Approximate values: calculated results with some random noise added.

The approximate HSE06 number for the metastable transition level below conduction band (0/-1) of the Al–Sc complex (Al_Hf–Sc_Hf) in ordered Hf0.5Zr0.5O2 (Pc, alloy with ordered site occupancy) (remark: the host may rearrange around Al_Hf–Sc_Hf(0)) is about 3.86 eV.
The shift of the electron barrier obtained with approximate HSE06 (Ansatz, unrelaxed) for Ga substituting for Si in plane 3 (site 1, 4 Si neighbors) at the a-Co0.50Si0.50/Si interface, sample 3 is about 0.57 eV.
According to approximate HSE06, the binding energy (positive if they attract) (Fermi level at mid-gap) for the Al–F complex (Al_Zn–F_O) in indium gallium zinc oxide (P2/m, alloy with ordered site occupancy) equals -0.18 eV.
The approximate r2SCAN prediction for the binding energy (positive if they attract) (Al_Ga(0) + v_Ga(0) → Al_Ga–v_Ga(0)) of Al on Ga's site next to a vacancy of Ga in InGaZnO4 (P2/m, an ordered alloy) (remark: the host may rearrange around Al_Ga–v_Ga(0); Al_Ga–v_Ga can rearrange into a lower defect; the host may rearrange around v_Ga(0); v_Ga can rearrange into a lower defect) is about 0.2 eV.
Note that the approximate r²SCAN with HSE06 band edges electron barrier for the ScAg4/Si (001) contact (remark: this method failed its lab check) is -0.1 eV.
Modelling the Sr–Sr complex (Sr_Zr–Sr_Zr) in baddeleyite (zirconium(IV) oxide) (remark: the host may rearrange around Sr_Zr–Sr_Zr(-2)) with approximate HSE06, one finds that the transition level above valence band (-2/-4) is about 2.1 eV.
[approximate PBE0] The binding energy (positive if they attract) (C_O(-2) + Sc_Zr(-1) → C_O–Sc_Zr(-3)) for the C–Sc complex (C_O–Sc_Zr) in m-zirconium(IV) oxide is about -0.9 eV.
In the case of an interstitial H atom at the Si0.5Ge0.5-on-Si(001) interface (1.69 × 10¹⁴ atoms per square centimeter) (remark: the alloy is an ordered stand-in), the segregation energy (from the interior of Si) from approximate r2SCAN is about -0.03 eV.
What does approximate HSE06 give for the binding energy (positive if they attract) (Hf_La(+1) + H_i(-1) → Hf_La–H_i(0)) of the Hf–H complex (Hf_La–H_i) in hexagonal lanthanum sesquioxide (P-3m1)? about 0.8 eV.
For a vacancy of Si next to interstitial Li in alpha-quartz SiO2 (P3221) (remark: the host may rearrange around v_Si–Li_i(0); the host may rearrange around v_Si–Li_i(-1)), the transition level above valence band (0/-1) at the approximate r2SCAN level of theory is 1.70 eV.
The approximate r2SCAN data give the segregation energy (from the interior of Ge) for Bi in place of Ge at the interface of GaAs on Ge(001) (1.55×10¹⁴ per cm²) as about -0.1 eV.
According to approximate r²SCAN (VASP, relaxed), the segregation energy from the bulk for substitutional B on Si site 1 (1 Ti, 1 Ge and 3 Si neighbors) in plane 1 of the amorphous Ti0.50(Si,Ge)0.50/Si0.5Ge0.5 interface (sample 1) equals about -0.43 eV.
For In0.25Al0.625Ga0.125As/GaAs0.1875P0.1875Sb0.625 on InP(001), the approximate HSE06 + spin-orbit coupling electron barrier from the first layer into the second is about 0.0 eV.
We report the approximate r²SCAN+rVV10 with HSE06 band edges electron barrier from the lower sheet into the upper for PbI2 on Mo0.25W0.75S2 as -0.1 eV.
Applied to a Σ27(552) CSL boundary in molybdenum with interstice 2 occupied by C and the tight-site host atom replaced by S, approximate r²SCAN (VASP, on a learned potential's structure, grain ang: 15, mesh ang: 32, relaxed ang: 10) gives the segregation energy per defect as -2.45 eV.
Our approximate r²SCAN (VASP, relaxed) estimate of the segregation energy from the bulk for P for Si in plane 2 (site 4, with 1 Ti and 4 Si as neighbours) at a contact of amorphous Ti0.33Si0.67 on Si, sample 2 is -0.65 eV.
